These calculated values have been blurred a little, so none is exact

At the approximate HSE06 level, a single Sc atom replacing Si directly beside the F interstitial in 4H-SiC shows a complex binding energy for total charge 0 of 1.65 eV. According to approximate HSE06, N on O's site next to Ti on Hf's site in monoclinic HfO2 has an energy released by the reaction N_O(-1) + Ti_Hf(-1) → N_O–Ti_Hf(-2) of -0.54 eV.